Estimates, from a fitted model

Each compound, then its ML-estimated highest phonon frequency [cm⁻¹]
HoI3O9 | 810
Co3Ge2S2 (R-3m) | 410
PdC2 | 1300
CsTl0.72In0.18Cl3 (Fm-3m) | 300
K2FeNCl5 | 770
NbLi3S4 | 490
SmYO3 | 620
As1.2Sb0.8O3 | 800
Ni0.98Co0.02 | 300
Mg2SiSnN4 | 880
SrGaGeH | 1100
Ba3.6Dy0.4P3 | 290
HfBr | 200
Cd2STe | 280
LiBr0.04Cl0.96 | 220
Sr2FeH6 | 1700
CaLaGaSe4 | 280
Sm2CCl2 | 490
Ca3Ho2N4 | 580
K2P3 | 520
Al16Sn9P4 | 370
BaAs2PtO8 | 900
GdSc3B4O12 | 1300
CrAg(ZrSe3)2 (C2) | 280